Machine-learning estimates, not calculations

With surrogate r2SCAN+rVV10, we obtain for Cd(0001) grown on VH<sub>2</sub>(111) an ideal work of separation of 1.3 J/m².

Calculations on hexagonal C(0001) grown on LaNi<sub>2</sub>(111) with surrogate r2SCAN+rVV10 yield an ideal work of separation of 1.2 J/m².

With surrogate r2SCAN+rVV10, we obtain for As<sub>2</sub>Te<sub>3</sub>(001) grown on NaTmS<sub>2</sub>(10-14) an ideal work of separation of 0.4 J/m².

Calculations on Pd<sub>7</sub>Se<sub>2</sub>(001) grown on TiO<sub>2</sub>(100) (P4<sub>2</sub>/mnm) with surrogate r2SCAN+rVV10 (remark: this method failed a lab check: work of separation) yield an ideal work of separation of 0.7 J/m².

Calculations on Ti<sub>3</sub>Al(0001) grown on AlB<sub>2</sub>(0001) with surrogate r2SCAN+rVV10 yield an ideal work of separation of 6.1 J/m².

With surrogate r2SCAN+rVV10, we obtain for CoSi<sub>2</sub>(110) grown on La<sub>2</sub>Zr<sub>2</sub>O<sub>7</sub>(110) (remark: this method failed a lab check: work of separation) an ideal work of separation of 1.1 J/m².

Calculations on Rb<sub>2</sub>Se<sub>3</sub>(110) grown on Cu<sub>3</sub>PSe<sub>4</sub>(010) with surrogate r2SCAN+rVV10 yield an ideal work of separation of 0.4 J/m².

Calculations on Ce(001) on Ti<sub>2</sub>N(101) with surrogate r2SCAN+rVV10 (remark: this method has passed no lab check, and failed one on pairs that react) yield an ideal work of separation of 2.8 J/m².

Calculations on Pm-3m NdZn(110) on Pnma Ni2Si(100) with surrogate r2SCAN+rVV10 yield an ideal work of separation of 3.3 J/m².

Calculations on NbIr(100) grown on trigonal La<sub>2</sub>O<sub>3</sub>(0001) with surrogate r2SCAN+rVV10 (remark: this method failed a lab check: work of separation) yield an ideal work of separation of 1.8 J/m².

Calculations on Fm-3m ErSb(100) on Cmcm ZrSi(010) with surrogate r2SCAN+rVV10 yield an ideal work of separation of 1.4 J/m².

Calculations on V<sub>2</sub>C(010) grown on Li<sub>2</sub>ZrF<sub>6</sub>(10-10) with surrogate r2SCAN+rVV10 (remark: this method failed a lab check: work of separation) yield an ideal work of separation of 1.3 J/m².

Calculations on Ti<sub>3</sub>AlC<sub>2</sub>(0001) grown on ScSi(001) with surrogate r2SCAN+rVV10 yield an ideal work of separation of 3.1 J/m².

Calculations on HfW<sub>2</sub>(100) grown on ZnTe(100) with surrogate r2SCAN+rVV10 (remark: this method failed a lab check: work of separation) yield an ideal work of separation of 2.4 J/m².

Calculations on TiGe<sub>2</sub>(111) grown on NaCl(100) with surrogate r2SCAN+rVV10 (remark: this method failed a lab check: work of separation) yield an ideal work of separation of 0.3 J/m².

With surrogate r2SCAN+rVV10, we obtain for ZrB<sub>12</sub>(110) grown on RbErO<sub>2</sub>(10-14) (remark: this method failed a lab check: work of separation) an ideal work of separation of 1.6 J/m².

Calculations on NiSb(0001) grown on ZrSiO<sub>4</sub>(100) with surrogate r2SCAN+rVV10 (remark: this method failed a lab check: work of separation) yield an ideal work of separation of 1.2 J/m².

Calculations on ZrW<sub>2</sub>(111) grown on CdTe(111)A with surrogate r2SCAN+rVV10 (remark: this method failed a lab check: work of separation) yield an ideal work of separation of 2.2 J/m².

With surrogate r2SCAN+rVV10, we obtain for Fm-3m TiN(100) on F-43m NiMnSb(100) an ideal work of separation of 2.9 J/m².

With surrogate r2SCAN+rVV10, we obtain for P4/nmm ZrSiS(001) on Im-3m Fe(100) an ideal work of separation of 1.8 J/m².

With surrogate r2SCAN+rVV10, we obtain for Ti(10-11) grown on PrPt<sub>2</sub>(100) an ideal work of separation of 4.2 J/m².

Calculations on Pm-3m ScPt3(110) on I4mm BaSrTi2O6(100) [perovskite (110)] with surrogate r2SCAN+rVV10 (remark: this method failed a lab check: work of separation) yield an ideal work of separation of 1.7 J/m².

With surrogate r2SCAN+rVV10, we obtain for Pm-3n Nb3Te(111) on Fm-3m Rh(111) an ideal work of separation of 4.8 J/m².

With surrogate r2SCAN+rVV10, we obtain for Pm-3m NbO(100) on Pm-3m TiTc(100) an ideal work of separation of 7 J/m².